compound & symmetry & system & theory & remark & (0/-) CTL above the VBM [eV] \\
\hline
Sc1 Se3 Si1 & R-3 & substitutional C on the Se site (C_Se) & ML-r2SCAN+rVV10 with HSE06 band edges & further charges may be stable & 0.97 \\
Ag1 Cu2 P1 Se4 & I-42m & substitutional N on the Se site (N_Se) & ML-r2SCAN with HSE06 band edges & further charges may be stable & 0.05 \\
Ag1 Al1 S1 Te1 & I212121 & Ag vacancy (V_Ag) & ML-DFT-HSE06 & further charges may be stable & 0.15 \\
Ba2 Bi2 Ca1 & Cmc21 & substitutional K on the Ba site (K_Ba) & ML-DFT-HSE06 & further charges may be stable & 0.04 \\
Hg1 O24 P6 Zr4 & R-3 & O vacancy (V_O) & ML-DFT-HSE06 & further charges may be stable & 4.50 \\
As4 Si1 Sn1 Zn2 & I-4 & substitutional Li on the Zn site (Li_Zn) & ML-DD-RSH-CAM & further charges may be stable & 0.00 \\
magnesium metaphosphate & C2/m & P vacancy (V_P) & ML-DFT-HSE06 & further charges may be stable & 2.99 \\
C1 Ga1 N1 S1 & R3m & S self-interstitial (S_i) & ML-DFT-HSE06 & further charges may be stable & 2.24 \\
Lu1 Sb1 Se3 & P21/m & substitutional O on the Sb site (O_Sb) & ML-r2SCAN+rVV10 with HSE06 band edges & further charges may be stable & 0.12 \\
ZnAlAsS & R3m & N on S's site & ML-r2SCAN with HSE06 band edges & further charges may be stable & 0.05 \\
Lu2O3 & Ia-3 & C on O's site & ML-DD-RSH-CAM & further charges may be stable & 4.51 \\
Ba2 O5 Y2 & C2/m & substitutional As on the O site (As_O) & ML-r2SCAN with HSE06 band edges & further charges may be stable & 2.36 \\
magnesium telluride & R3m & Te vacancy (V_Te) & ML-r2SCAN with HSE06 band edges & further charges may be stable & 2.92 \\
bismuth(III) iodide & P-31m & Ni at an interstitial site (Ni_i) & ML-DFT-HSE06 & further charges may be stable & 2.42 \\
Cu6 Nb1 Se8 Ta1 & F-43m & H at an interstitial site (H_i) & ML-DFT-HSE06 & further charges may be stable & 1.47 \\
hafnium dioxide & P21/c & substitutional Al on the Hf site (Al_Hf) & ML-PBE0 & further charges may be stable & 1.31 \\
Au2 F8 Zn1 & P21/c & F self-interstitial (F_i) & ML-r2SCAN with HSE06 band edges & further charges may be stable & 2.30 \\
Ac3 As3 S4 V1 & C2/c & As vacancy (Vac_As) & ML-r2SCAN+rVV10 with HSE06 band edges & further charges may be stable & 0.66 \\
Li1 Sb1 Sr1 & Pnma & Sb on the Sr site (Sb_Sr) & ML-r2SCAN+rVV10 with HSE06 band edges & further charges may be stable & 0.61 \\
As1 Ba1 Li1 & P-6m2 & substitutional K on the Ba site (K_Ba) & ML-DFT-HSE06 & further charges may be stable & 0.00 \\
Ca1 Co2 O4 & Pnma & substitutional As on the O site (As_O) & ML-DFT-HSE06 & further charges may be stable & 2.35 \\
zinc selenogallate & I-4 & substitutional P on the Se site (P_Se) & ML-DFT-HSE06 & further charges may be stable & 0.96 \\
Ba1 Pd2 S4 & P21/m & substitutional N on the S site (N_S) & ML-DFT-HSE06 & further charges may be stable & 1.71 \\
strontium monoaluminate & P21 & substitutional Li on the Sr site (Li_Sr) & ML-DFT-HSE06 & further charges may be stable & 0.81 \\